Estimated by a model fitted to DFT

When Fd-3m ZrMo2(111) on Fm-3m LaH2(111) is calculated with ML-predicted r²SCAN+rVV10, the interface separation energy is 2.4 J m⁻².
We ran ML-predicted r²SCAN+rVV10 on K2HgO2 (001) [I4/mmm] on top of Li3As (10-11) [P63/mmc] and found that its interface separation energy is 0.9 J m⁻².
We ran ML-predicted r²SCAN+rVV10 on Sr4P2O (101) [I4/mmm] on top of Fe3Al2Si3 (001) [P-1] and found that its interface separation energy is 1.7 J m⁻².
When InTe (111) [Fm-3m] on top of CoSi (110) [P213] is calculated with ML-predicted r²SCAN+rVV10, the interface separation energy is 1.4 J m⁻².
We ran ML-predicted r²SCAN+rVV10 on BaTiO3 (11-20) [R3m] on top of LaSb5O12 (10-14) [R-3m] and found that its interface separation energy is 1.3 J m⁻².
When P63/mmc Be(0001) on Fm-3m Ac(110) is calculated with ML-predicted r²SCAN+rVV10, the interface separation energy is 2 J m⁻².
We ran ML-predicted r²SCAN+rVV10 on YSi2 (10-11) [P6/mmm] on top of Fe (110) [Im-3m] and found that its interface separation energy is 3.4 J m⁻².
When SrMoO4 (001) [I41/a] on top of ZnSiAs2 (100) [I-42d] is calculated with ML-predicted r²SCAN+rVV10, the interface separation energy is 0.4 J m⁻².
When CaAg (010) [Cmcm] on top of VTc (100) [Pm-3m] is calculated with ML-predicted r²SCAN+rVV10, the interface separation energy is 2.6 J m⁻².
When Fm-3m MgS(100) on P-31m CdAs2O6(10-10) is calculated with ML-predicted r²SCAN+rVV10, the interface separation energy is 0.8 J m⁻².
We ran ML-predicted r²SCAN+rVV10 on Pbam Ti9Se2(100) on C2/c NdNbO4(22-1) (remark: this method failed a lab check: work of separation) and found that its interface separation energy is 2.5 J m⁻².
We ran ML-predicted r²SCAN+rVV10 on LaSn3 (111) [Pm-3m] on top of V3Ge (111) [Pm-3n] and found that its interface separation energy is 2.9 J m⁻².